Values estimated by a neural network for possibly hypothetical materials:

Task: estimate the ML-HSE06 result for Bi2CoTiO6 [R3, No. 146].
Answer: high-frequency dielectric constant 5.84